Rh3Pd2Nb3 (Immm) by ML-r2SCAN -> interband ε2 (1.25 eV) 45.7
LaNbSi (P4/nmm) by ML-vdW-DF-cx -> states at Fermi level 0.62 per eV per atom
Mg5Mn4Fr (P4/mmm) by ML-r2SCAN -> elastic constant (C12) 18 GPa
CsRhUO2(PO4)2 (R3c) by ML-r2SCAN -> elastic constant (C11) 134 GPa
Cu2AgB2RhF14 (P42nm) by ML-r²SCAN+U shifted to the HSE06 gap -> refractive index at 589 nm (across c) 1.59
TiPtIrSn (I-4m2) by ML-r2SCAN -> mean interband ε2 from 800 to 2500 nm 29.6
CsY3F10 (Fm-3m), interstitial F, defect formation energy minimized over growth conditions by ML-r²SCAN with HSE06 band edges (remark: further charges may be stable) -> formation energy with Fermi level at valence band top (charge 0) 1.49 eV
Lu2SnO4 (P212121) by ML-r²SCAN and HSE06 -> largest shear d 12.0 pC/N
MgTc2O8 (P-3m1) by ML-r²SCAN+U+rVV10 -> electron mass (along c) 6.4 m_e
Y12Co35AuB24 (Cmmm) by ML-r2SCAN -> magnetisation 0.008 T
AlGa4AgHg2S10 (I-42m) by ML-r²SCAN+rVV10 -> estimated least direct gap slope with log volume -2.54 eV
Pd3Cu2Ge7 (R-3m) by ML-r2SCAN -> resistivity times mean free path along worst axis 16.3 ×10⁻¹⁶ Ω m²
MnLa8Ir4 (C2/m) by ML-r2SCAN -> transverse sound speed 1.39 km/s
Ba(OH)I (Pnma) by ML-r2SCAN -> birefringence 0.040
HfZrIr (Fmmm) by ML-r2SCAN -> permittivity at 633 nm (ε1) -0.1
NaCaVSe4 (P21/m) by ML-r²SCAN+rVV10 shifted to the HSE06 gap -> refractive index at long wavelengths 2.62